Machine-learning estimates, not calculations

Compound	Symmetry	System	Functional	Result
monoclinic HfO2	P21/c	K in place of one Hf atom next to Sr in place of one Hf atom	ML-predicted HSE06	binding energy for E_F pinned at the host's own trapped hole's level 0.01 eV
4H-SiC	-	Be_Si-Mn_i pair	ML-HSE06	neutral-state association energy 4.92 eV